Estimated by a model fitted to DFT

Compound & Theory & Remark & Work of separation [J/m²] \\
\hline
YbIn(100)/GeAsSe(001) & surrogate r2SCAN+rVV10 & this method failed a lab check: work of separation & 1.79 \\
Pm-3m NdZn(110) on Pnma BaCeO3(001) & surrogate r2SCAN+rVV10 & this method failed a lab check: work of separation & 1.93 \\
TlAgTe(001)/Sb$_{2}$Te$_{3}$(0001) & surrogate r2SCAN+rVV10 & - & 0.25 \\
Au(110)/ZrRh$_{3}$(100) & surrogate r2SCAN+rVV10 & - & 3.79 \\
NiF$_{2}$(110)/Ca$_{3}$SnO(110) & surrogate r2SCAN+rVV10 & - & 1.2 \\
NbP(001)/SnO(001) & surrogate r2SCAN+rVV10 & this method failed a lab check: work of separation & 1.71 \\
WP$_{2}$(010)/Ti$_{8}$C$_{5}$(01-15) & surrogate r2SCAN+rVV10 & - & 2.98 \\
Ni$_{2}$B(112) (CuAl2 structure) covered by TiAl(101) & surrogate r2SCAN+rVV10 & this method has passed no lab check, and failed one on pairs that react & 4.41 \\
LaRh$_{2}$(111)/TmTl(111) & surrogate r2SCAN+rVV10 & - & 2.95 \\
Pt$_{2}$Te$_{3}$(0001)/NiS(02-21) & surrogate r2SCAN+rVV10 & - & 0.63 \\
CaO(001) (rock salt structure) covered by Os(0001) & surrogate r2SCAN+rVV10 & this method failed a lab check: a work of adhesion's change between two substrates & 0.98 \\
R-3c IrF3(10-14) on P3121 AlAsO4(01-12) & surrogate r2SCAN+rVV10 & - & 1.95 \\
Ti$_{5}$Si$_{3}$(0001)/Sn(101) & surrogate r2SCAN+rVV10 & - & 2.54 \\
TbZn(111)/Hf$_{3}$Te$_{2}$(001) & surrogate r2SCAN+rVV10 & - & 1.42 \\
Ru$_{7}$B$_{3}$(10-10)/Zr$_{2}$InN(0001) & surrogate r2SCAN+rVV10 & - & 5.38 \\
WSi$_{2}$(101)/Tc(10-10) & surrogate r2SCAN+rVV10 & - & 4.93 \\